Predictions of a model fitted to DFT for known or invented materials:

ML-r²SCAN run on BaVHS2 [P4/mmm, No. 123] (remark: without LO-TO splitting) finished: highest zone-center phonon = 1200 cm⁻¹
ML-r2SCAN with HSE06 band edges run on GaAl2P3 [Cc, No. 9], vacancy on the P sublattice (remark: further charges may be stable) finished: transition level above valence band (+1/0) = 1.42 eV
ML-r²SCAN run on Mg3Fe on amorphous ZrO2 (remark: a learned potential made the glass) finished: unrelaxed work of separation = 1.87 J/m²
ML-r2SCAN+rVV10 with HSE06 band edges run on orthorhombic LaBO3(011)/rhombohedral KLuS2(0001) finished: valence offset (film less substrate) = -2.13 eV
ML-r²SCAN run on Mo2N on AlSb(001) finished: interface energy = 0.72 J/m²
ML-LDA run on Zr5MnBi3PdPt2 [P1, No. 1] finished: bulk modulus = 139 GPa
ML-r²SCAN run on ordered MgSe0.5Te0.5 [P-4m2, No. 115] finished: mean lattice thermal conductivity with one isotope of each element at 300 K by the Boltzmann equation in r2SCAN = 14.2 W/(m K)
ML-r2SCAN+rVV10 run on tetragonal SrCu2O2(100)/cubic BeTe(110) interface (remark: this method failed a lab check) finished: work of separation = 0.51 J/m²